Machine-learning estimates for real and hypothetical materials (not calculations):

With ML-r2SCAN, we obtain for SrGd2F8 in P4/mmm, tetragonal a dE_g/dP of 43 meV/GPa.
With ML-r2SCAN, we obtain for Ba3O2(VO4) in Cm, monoclinic a dE_g/dP of -23 meV/GPa.